Estimates for ideal, clean interfaces

| Formula | Method | Remark | Work of separation [J/m²] |
|---|---|---|---|
| ruthenium monosilicide (110) (caesium chloride structure) covered by antimony(0001) | ML-predicted r²SCAN+rVV10 | this method has passed no lab check, and failed one on pairs that react | 1.12 |
| ScRh3(100) [Pm-3m] on top of KLaO2(0001) [R-3m] | ML-predicted r²SCAN+rVV10 | this method failed a lab check: work of separation | 0.61 |
| Zn(0001) on In2O3(0001) (corundum structure) | ML-predicted r²SCAN+rVV10 | this method failed a lab check: a work of adhesion's change between two substrates | 1.27 |
| zirconium dihydride (101) [I4/mmm] on top of TmMg(110) [Pm-3m] | ML-predicted r²SCAN+rVV10 | - | 2.11 |
| lanthanum monoselenide (100) [Fm-3m] on top of yttrium disilicide (101) [I4_1/amd] | ML-predicted r²SCAN+rVV10 | - | 1.33 |
| VNi3(101) [I4/mmm] on top of germanium selenide (001) [Pnma] | ML-predicted r²SCAN+rVV10 | this method failed a lab check: work of separation | 2.82 |
| Nb3B2(100) [P4/mbm] on top of Gd3BiO3(001) [C2/m] | ML-predicted r²SCAN+rVV10 | this method failed a lab check: work of separation | 2.18 |
| SnF3(110) [Fm-3m] on top of copper indium telluride (110) [I-42d] | ML-predicted r²SCAN+rVV10 | - | 0.42 |
| Nb5Te4(110) [I4/m] on top of Cu3Sn(100) [Pmmn] | ML-predicted r²SCAN+rVV10 | - | 1.09 |
| nickel disilicide (111) [Fm-3m] on top of CaCd2As2(0001) [P-3m1] | ML-predicted r²SCAN+rVV10 | this method failed a lab check: work of separation | 1.02 |
| Cu3Al(001) [Pmmn] on top of GeAsSe(001) [Pnna] | ML-predicted r²SCAN+rVV10 | this method failed a lab check: work of separation | 0.68 |
| ruthenium dioxide (100) [P4_2/mnm] on top of PdCoO2(01-12) [R-3m] | ML-predicted r²SCAN+rVV10 | - | 1.24 |
| indium tantalate (010) (wolframite structure) covered by CuZn(110) | ML-predicted r²SCAN+rVV10 | this method failed a lab check: a work of adhesion's change between two substrates | 1.43 |
| Im-3m Mo(110) on Cmc21 Cs2Se3(010) | ML-predicted r²SCAN+rVV10 | this method failed a lab check: work of separation | 1.57 |
| KHgF3(100) [Pm-3m] on top of InGaAs2(100) [P-4m2] [zincblende (110)] | ML-predicted r²SCAN+rVV10 | - | 1.78 |
| beryllium(0001) [P6_3/mmc] on top of germanium(100) [Fd-3m] | ML-predicted r²SCAN+rVV10 | this method failed a lab check: work of separation | 2.02 |
| NbIr3(100) [Pm-3m] on top of NdHg(111) [Pm-3m] | ML-predicted r²SCAN+rVV10 | - | 3.88 |
| cobalt(10-10) [P6_3/mmc] on top of tantalum nitride (10-10) [P-62m] | ML-predicted r²SCAN+rVV10 | - | 4.02 |
| Ta2AlC(0001) [P6_3/mmc] on top of indium monosulfide (101) [Pnnm] | ML-predicted r²SCAN+rVV10 | this method failed a lab check: work of separation | 3.04 |
| palladium monotelluride (10-10) [P6_3/mmc] on top of RbHoS2(10-14) [R-3m] | ML-predicted r²SCAN+rVV10 | this method failed a lab check: work of separation | 0.37 |
| LaGa2(0001) [P6/mmm] on top of copper aluminum disulfide (110) [I-42d] | ML-predicted r²SCAN+rVV10 | this method failed a lab check: work of separation | 1.64 |
| P6/mmm YGa2(0001) on Cmcm YGe(001) | ML-predicted r²SCAN+rVV10 | - | 1.78 |
| P21/m HfTe3(001) on P63/mmc MnAs(10-10) | ML-predicted r²SCAN+rVV10 | - | 0.65 |
| molybdenum mononitride (0001) (δ-MoN structure) covered by potassium(110) | ML-predicted r²SCAN+rVV10 | this method has passed no lab check, and failed one on pairs that react | 1.56 |